Properties predicted by machine learning for possibly hypothetical materials.

compound	space group	case	theory	remark	result
Gd5Y3O12	C2	-	ML-HSE06, on the structure from r2SCAN	-	electronic permittivity 3.7
SrC₂S₂O₆F₆	R3̄	-	ML-r2SCAN+rVV10	-	shear modulus 8 GPa
AlSb/GaP0.25Sb0.75 on InP(001)	-	-	ML-HSE06 + spin-orbit coupling	this method failed a lab check	hole barrier from the first layer into the second -0.2 eV
GdPt₂Sn	P6₃/mmc	neutral gadolinium vacancy, Gd-rich regime	ML-r2SCAN	-	formation energy 4.8 eV